Rough figures, taken from calculations and perturbed at random.

For the hydrogen-germanium pair ($\mathrm{H_{i}}$–$\mathrm{Ge_{C}}$) in cubic diamond (C), we find the approximate r2SCAN meta-GGA E$_{b}$ (positive = bound) for $\mathrm{Ge_{C}}$[0] + $\mathrm{H_{i}}$[−] → ($\mathrm{Ge_{C}}$–$\mathrm{H_{i}}$)[−] to be -0.1 eV.
Within the approximate HSE06 hybrid DFT approximation, the E$_{b}$ (positive = bound) for $\mathrm{Mg_{Si}}$[2−] + $\mathrm{Cu_{i}}$[−] → ($\mathrm{Mg_{Si}}$–$\mathrm{Cu_{i}}$)[3−] for the copper-magnesium pair ($\mathrm{Cu_{i}}$–$\mathrm{Mg_{Si}}$) in low quartz (SiO$_{2}$) (remark: the host may rearrange around Mg_Si–Cu_i(-3); Mg_Si–Cu_i(-3) may not be converged; Mg_Si–Cu_i can rearrange into a lower defect; the host may rearrange around Cu_i(-1)) takes the value about -0.5 eV.
Next is Be on Ga's site next to a vacancy of Ga in zinc-blende GaSb (F-43m), where approximate HSE06 hybrid DFT puts the E$_{b}$ (positive = bound) for E$_{F}$ at midgap at about -0.4 eV.
The E$_{b}$ (positive = bound) for $\mathrm{La_{Al}}$[2+] + $\mathrm{Mg_{Al}}$[0] → ($\mathrm{La_{Al}}$–$\mathrm{Mg_{Al}}$)[2+] for the magnesium-lanthanum pair ($\mathrm{Mg_{Al}}$–$\mathrm{La_{Al}}$) in alpha-Al$_{2}$O$_{3}$, according to approximate HSE06 hybrid DFT, is about 0.91 eV.
Modelling the hydrogen-tin pair ($\mathrm{H_{i}}$–$\mathrm{Sn_{C}}$) in diamond (C) with approximate HSE06 hybrid DFT, one finds that the E$_{b}$ (positive = bound) for E$_{F}$ at midgap is -0.06 eV.
Going by approximate HSE06 hybrid DFT, the E$_{b}$ (positive = bound) for E$_{F}$ at the VBM for the fluorine-fluorine pair ($\mathrm{F_{O}}$–$\mathrm{F_{O}}$) in sapphire (Al$_{2}$O$_{3}$) should be -0.1 eV.
The approximate HSE06 hybrid DFT prediction for the E$_{b}$ (positive = bound) for $\mathrm{Ge_{Ga}}$[+] + $\mathrm{N_{O}}$[2+] → ($\mathrm{Ge_{Ga}}$–$\mathrm{N_{O}}$)[3+] of the nitrogen-germanium pair ($\mathrm{N_{O}}$–$\mathrm{Ge_{Ga}}$) in β-Ga$_{2}$O$_{3}$ (C2/m) (remark: the host may rearrange around Ge_Ga–N_O(+3)) is -0.8 eV.
Within approximate r2SCAN meta-GGA, the E$_{b}$ (positive = bound) for $\mathrm{La_{Hf}}$[−] + $\mathrm{H_{i}}$[−] → ($\mathrm{La_{Hf}}$–$\mathrm{H_{i}}$)[2−] for the hydrogen-lanthanum pair ($\mathrm{H_{i}}$–$\mathrm{La_{Hf}}$) in ferroelectric orthorhombic HfO$_{2}$ comes to about 0.51 eV.
In approximate HSE06 hybrid DFT, the E$_{b}$ (positive = bound) for $\mathrm{V_{Hf}}$[2−] + $\mathrm{H_{i}}$[+] → ($\mathrm{V_{Hf}}$–$\mathrm{H_{i}}$)[−] associated with the hydrogen-vacancy pair ($\mathrm{H_{i}}$–$\mathrm{V_{Hf}}$) in ordered Hf$_{0.5}$Zr$_{0.5}$O$_{2}$ (Pc, ordered alloy structure) (remark: v_Hf can rearrange into a lower defect) is about 1.86 eV.
The E$_{b}$ (positive = bound) for E$_{F}$ at the CBM for Sc on Hf's site next to Ta on Hf's site in HfZrO4 (Pc, an ordered alloy) (remark: some electrons of Sc_Hf–Ta_Hf(-5) may be the host's own; some electrons of Ta_Hf(-4) may be the host's own), according to approximate HSE06 hybrid DFT, is -0.47 eV.
The approximate PBE0 number for the E$_{b}$ (positive = bound) for $\mathrm{Ge_{Si}}$[2−] + $\mathrm{Si_{N}}$[−] → ($\mathrm{Ge_{Si}}$–$\mathrm{Si_{N}}$)[3−] of Ge on Si's site next to Si on N's site in β-Si3N4 (P63/m) (remark: some electrons of Ge_Si–Si_N(-3) may be the host's own; Ge_Si–Si_N can rearrange into a lower defect) is about 1.45 eV.
The predicted E$_{b}$ (positive = bound) for $\mathrm{Hf_{Al}}$[+] + $\mathrm{V_{Al}}$[3−] → ($\mathrm{Hf_{Al}}$–$\mathrm{V_{Al}}$)[2−] for Hf on Al's site next to a vacancy of Al in wurtzite AlN (P63mc) (remark: v_Al can rearrange into a lower defect), using approximate HSE06 hybrid DFT, is about 2.27 eV.
With exchange and correlation described by approximate HSE06 hybrid DFT, the E$_{b}$ (positive = bound) for $\mathrm{Hf_{In}}$[+] + $\mathrm{Mo_{In}}$[+] → ($\mathrm{Hf_{In}}$–$\mathrm{Mo_{In}}$)[2+] for the molybdenum-hafnium pair ($\mathrm{Mo_{In}}$–$\mathrm{Hf_{In}}$) in bixbyite In$_{2}$O$_{3}$ (Ia-3) is about -0.52 eV.
The table lists the approximate PBE0 E$_{b}$ (positive = bound) for $\mathrm{H_{i}}$[+] + $\mathrm{H_{i}}$[+] → ($\mathrm{H_{i}}$–$\mathrm{H_{i}}$)[2+] for the hydrogen-hydrogen pair ($\mathrm{H_{i}}$–$\mathrm{H_{i}}$) in zinc-blende BN as about -0.24 eV.
Based on approximate HSE06 hybrid DFT, the E$_{b}$ (positive = bound) for $\mathrm{Y_{Al}}$[+] + $\mathrm{Y_{Al}}$[+] → ($\mathrm{Y_{Al}}$–$\mathrm{Y_{Al}}$)[2+] for Y on Al's site next to Y on Al's site in alpha-Al2O3 (R-3c) is estimated at -0.14 eV.
At the approximate HSE06 hybrid DFT level, the E$_{b}$ (positive = bound) for $\mathrm{Sr_{La}}$[−] + $\mathrm{V_{La}}$[−] → ($\mathrm{Sr_{La}}$–$\mathrm{V_{La}}$)[2−] for the vacancy-strontium pair ($\mathrm{V_{La}}$–$\mathrm{Sr_{La}}$) in rhombohedral LaAlO$_{3}$ (remark: Sr_La–v_La(-2) has rearranged away from the named sites; the host may rearrange around Sr_La–v_La(-2)) is 0.1 eV.
The approximate r2SCAN meta-GGA prediction for the E$_{b}$ (positive = bound) for $\mathrm{Be_{In}}$[−] + $\mathrm{H_{i}}$[+] → ($\mathrm{Be_{In}}$–$\mathrm{H_{i}}$)[0] of the hydrogen-beryllium pair ($\mathrm{H_{i}}$–$\mathrm{Be_{In}}$) in InP is about 1.01 eV.
In this work, the E$_{b}$ (positive = bound) for $\mathrm{N_{O}}$[−] + $\mathrm{Si_{Al}}$[+] → ($\mathrm{N_{O}}$–$\mathrm{Si_{Al}}$)[0] for the silicon-nitrogen pair ($\mathrm{Si_{Al}}$–$\mathrm{N_{O}}$) in rhombohedral LaAlO$_{3}$ (R-3c) at the approximate PBE0 level is about 0.7 eV.
